Surrogate-model predictions for possibly hypothetical materials (not first-principles results):

| formula | symmetry | method | remark | result |
|---|---|---|---|---|
| RbSbO2 | P63/mmc | ML-r2SCANh | - | static permittivity 8 |
| PbHf(PO4)2 | C2/m | ML-r2SCAN meta-GGA | - | mean electron mass 1.2 electron masses |
| amorphous Ti36Ta34Bi30 oxide | - | ML-r2SCAN+rVV10 | a learned potential made the glass | formation energy -2.7 eV/atom |
| amorphous Mg0.56La0.44 (2.558 g/cm3) | - | ML-r2SCAN meta-GGA | a learned potential made the glass | static dielectric constant 17 |